SmAl4C3N (Cm) by ML-HSE06 => optical dielectric constant 7.9
Ag2SnTeS2 (Imm2), F on S's site, in the growth that favours it most by ML-r2SCAN+rVV10 with HSE06 band edges (remark: further charges may be stable) => energy of defect formation with the Fermi level at the gap centre 1.0 eV
Al17O21N3 (P1), C(N) by ML-HSE06 (remark: further charges may be stable) => E(0/−) - E_VBM 2.9 eV
Ca4YZnNi2 (Cc) by ML-r²SCAN => shear elastic modulus 15 GPa
Hf2N2S (Immm), Nb on Hf's site by ML-HSE06 (remark: further charges may be stable) => E(0/−) - E_VBM 2.5 eV
crystalline VTaN2/HfSiO4 interface, interfacial oxygen 7 nm⁻² by ML-r²SCAN (remark: a learned potential made the glass; this method failed a lab check) => gate electrode EWF 5.7 eV
Mg2Zn9HgS12 (Pmn21), S(Zn) by ML-r2SCAN+rVV10 with HSE06 band edges (remark: further charges may be stable) => E(+/0) - E_VBM 0.7 eV
Na2CdMnBr6 (R3) by ML-r2SCAN+U => E_form -1.4 eV per atom